Machine-learning estimates for known or invented materials:

When PtNi2Nb2 [P4/mbm, tetragonal] is calculated with ML-DFT (r2SCAN), the lowest bare plasma energy over all polarisations is 2.88 eV.
When Zn2AuCu [C2, monoclinic] is calculated with ML-DFT (r2SCAN), the lowest bare plasma energy over all polarisations is 7.20 eV.
We ran ML-DFT (r2SCAN) on Ir5Ta4 [I4/mmm, tetragonal] and found that its lowest bare plasma energy over all polarisations is 2.89 eV.
When GaCe6S12 [Pmmn, orthorhombic] is calculated with ML-r2SCAN+rVV10, the lowest bare plasma energy over all polarisations is 0.15 eV.
When Sc3AgTe4 [C2, monoclinic] is calculated with ML-r2SCAN+rVV10, the lowest bare plasma energy over all polarisations is 1.17 eV.
We ran ML-DFT (r2SCAN) on ordered SrMg1.5Cd2.5 [Ibam, orthorhombic] and found that its lowest bare plasma energy over all polarisations is 4.05 eV.
We ran ML-DFT (r2SCAN) on Zn2Pd4La [I4/mmm, tetragonal] and found that its lowest bare plasma energy over all polarisations is 4.20 eV.
We ran ML-DFT (r2SCAN) on Ag5Ti4Mg [P4/mmm, tetragonal] and found that its lowest bare plasma energy over all polarisations is 3.68 eV.
When V4BiN3 [P6_3/mmc, hexagonal] is calculated with ML-DFT (r2SCAN), the lowest bare plasma energy over all polarisations is 2.31 eV.
When Mo2Sn6Ga3Ti6Mg3 [I4/mmm, tetragonal] is calculated with ML-DFT (r2SCAN), the lowest bare plasma energy over all polarisations is 1.50 eV.
We ran ML-DFT (r2SCAN) on Ir2OsMgO6 [Cmmm, orthorhombic] and found that its lowest bare plasma energy over all polarisations is 1.27 eV.
When LaYPt4Al2 [P-6m2] is calculated with ML-DFT (r2SCAN), the lowest bare plasma energy over all polarisations is 3.46 eV.